Surrogate-model predictions

We ran ML-DFT-HSE06 on the complex formed by substitutional indium on the zinc site and the zinc self-interstitial in zincite (zinc(II) oxide) and found that its pair binding energy (In(Zn)^{+} + Zn(i)^{2+} ⇌ (In(Zn)-Zn(i))^{3+}, positive means attraction) is -1.12 eV.
We ran ML-predicted DFT-HSE06 on interstitial germanium diffusion in zincblende boron arsenide (2- charge state) and found that its migration barrier is 1.58 eV.
We ran ML-predicted DFT-HSE06 on the complex formed by substitutional rhenium on the hafnium site and interstitial hydrogen in ferroelectric orthorhombic hafnium dioxide and found that its pair binding energy (Re(Hf)^{2+} + H(i)^{+} ⇌ (Re(Hf)-H(i))^{3+}, positive means attraction) is -0.2 eV.
We ran estimated DFT-HSE06 on the complex formed by substitutional carbon on the oxygen site and substitutional selenium on the oxygen site in β-gallia (C2/m) and found that its pair binding energy (C(O)^{2-} + Se(O)^{0} ⇌ (C(O)-Se(O))^{2-}, positive means attraction) is 0.27 eV.
When the complex formed by substitutional cadmium on the germanium site and interstitial fluorine in rutile germanium oxide (P42/mnm) is calculated with estimated DFT-HSE06, the pair binding energy (Cd(Ge)^{2-} + F(i)^{-} ⇌ (Cd(Ge)-F(i))^{3-}, positive means attraction) is -0.4 eV.
We ran ML-estimated DFT-HSE06 on the complex formed by substitutional phosphorus on the aluminum site and interstitial nickel in alpha-aluminium oxide (R-3c) (remark: shallow levels aren't counted) and found that its (2−/3−) charge transition level above the VBM is 7.29 eV.
When the complex formed by a vacancy on the oxygen sublattice and interstitial beryllium in bixbyite yttrium(III) oxide is calculated with estimated DFT-HSE06, the pair binding energy (V(O)^{2+} + Be(i)^{2+} ⇌ (V(O)-Be(i))^{4+}, positive means attraction) is -1.17 eV.
When the complex formed by substitutional titanium on the gallium site and interstitial cobalt in zincblende gallium antimonide is calculated with ML-estimated DFT-HSE06, the pair binding energy (Fermi energy at the valence band edge, positive means attraction) is -0.19 eV.
We ran surrogate DFT-HSE06 on the complex formed by substitutional rhenium on the zirconium site and substitutional silicon on the oxygen site in ordered Hf0.5Zr0.5O2 (Pc) (an ordered alloy) and found that its pair binding energy (Re(Zr)^{3-} + Si(O)^{2-} ⇌ (Re(Zr)-Si(O))^{5-}, positive means attraction) is 0.34 eV.
We ran ML-DFT-HSE06 on the complex formed by substitutional beryllium on the aluminum site and interstitial iron in wurtzite aluminum nitride (P63mc) (remark: shallow levels aren't counted) and found that its (3+/2+) charge transition level above the VBM is 0.04 eV.
When the complex formed by substitutional scandium on the gallium site and a vacancy on the arsenic sublattice in zincblende gallium(III) arsenide (F-43m) is calculated with estimated DFT-HSE06 (remark: shallow levels aren't counted), the (+/−) charge transition level above the VBM is 0.72 eV.
When the complex formed by substitutional germanium on the magnesium site and interstitial nitrogen in rocksalt magnesia is calculated with surrogate DFT-HSE06, the pair binding energy (Ge(Mg)^{2+} + N(i)^{0} ⇌ (Ge(Mg)-N(i))^{2+}, positive means attraction) is 0.44 eV.
When Hf on Si's site next to Sc on Si's site in beta-Si3N4 (P63/m) is calculated with ML-estimated DFT-HSE06 (remark: shallow levels aren't counted), the (−/2−) charge transition level above the VBM is 5.06 eV.
We ran ML-estimated DFT-HSE06 on the complex formed by substitutional beryllium on the silicon site and substitutional sulfur on the silicon site in 3C-silicon carbide and found that its pair binding energy (Be(Si)^{2-} + S(Si)^{2+} ⇌ (Be(Si)-S(Si))^{0}, positive means attraction) is 2.08 eV.
We ran surrogate DFT-r2SCAN on migration of the Zr(Zn)–V(Zn) pair in zincblende zinc(II) selenide (neutral charge state) and found that its migration barrier is 1.59 eV.
When a vacancy of O next to interstitial F in bixbyite In2O3 (Ia-3) is calculated with ML-predicted DFT-HSE06 (remark: shallow levels aren't counted), the (2+/+) charge transition level above the VBM is 0.15 eV.